monoclinic K2 S5 Sn2 (C2/c) by ML-r2SCAN+rVV10 => CBM effective mass 0.5 mₑ
trigonal Ag2 Fr3 H6 K1 (P$\bar{3}$m1) by ML-r2SCAN+rVV10 => CBM effective mass 0.6 mₑ
triclinic Ba1 Cs1 O4 V1 (P1) by ML-r2SCAN+rVV10 => CBM effective mass 6 mₑ
orthorhombic perovskite GdRhO$_{3}$ by ML-DFT (r2SCAN) => CBM effective mass 2.5 mₑ
trigonal O8 P2 Sr1 Zr1 (P$\bar{3}$m1) by ML-DFT (r2SCAN) => CBM effective mass 1.0 mₑ
RbTbSe2 (R-3m) by ML-r2SCAN+rVV10 => CBM effective mass 0.5 mₑ
monoclinic La2 O11 Te4 (C2/c) by ML-DFT (r2SCAN) => CBM effective mass 2.5 mₑ
orthorhombic C$_{4}$H$_{8}$Br$_{4}$O$_{2}$Sn (Pbcn) by ML-r2SCAN+rVV10 => CBM effective mass 1.1 mₑ
rhombohedral Co1 Mn3 Na2 O8 (R$\bar{3}$m) by ML-r2SCAN+U => CBM effective mass 1.8 mₑ
monoclinic Ba1 Pa1 Rb2 Se4 (P2/m) by ML-r2SCAN+rVV10 => CBM effective mass 6 mₑ
Cd4Al6MoO16 (I-43m) by ML-DFT (r2SCAN) => CBM effective mass 0.5 mₑ
CuIn2GeO6 (P1) by ML-r2SCAN+U => CBM effective mass 6 mₑ